PtZr gate on amorphous Al2O3, with 2 O/nm² at the interface
functional: ML-r2SCAN
remark: a learned potential made the glass
rigid work of separation: 3.18 J m⁻²